Within ML-r2SCAN+rVV10, the NiPS3 (001) (C2/m)/Cr3C (010) (Pnma) interface (remark: this method failed a lab check) is found to have a work of separation of 3.06 J/m².
Within ML-r2SCAN+rVV10, the Ir (111) (Fm-3m)/ThIr5 (0001) (P6/mmm) interface (remark: this method failed a lab check) is found to have a work of separation of 5.62 J/m².
Within ML-r2SCAN+rVV10, the MgBr2 (0001) (P-3m1)/Ta2B (101) (I4/mcm) interface, coincidence cell 3 (remark: this method failed a lab check) is found to have a work of separation of 0.48 J/m².
the NbPd3 (112) (I4/mmm)/Sb2Se3 (0001) (R-3m) interface was studied in ML-r2SCAN+rVV10 (remark: this method failed a lab check), where its work of separation equals 1.41 J/m².
Within ML-r2SCAN+rVV10, Ia-3 Ho2O3(110) on P42/nmc ZrO2(100), fit 2 (remark: this method failed a lab check) is found to have a work of separation of 3.25 J/m².
the NaI (100) (Fm-3m)/CuI (0001)A (P63mc) interface was studied in ML-r2SCAN+rVV10 (remark: this method failed a lab check), where its work of separation equals 0.31 J/m².
Within ML-r2SCAN+rVV10, R-3m RbNdS2(10-14) on F-43m GaN(100) (remark: this method failed a lab check) is found to have a work of separation of 1.68 J/m².
Within ML-r2SCAN+rVV10, Fm-3m NaI(100) on Fm-3m RbBr(100) (remark: this method failed a lab check) is found to have a work of separation of 0.24 J/m².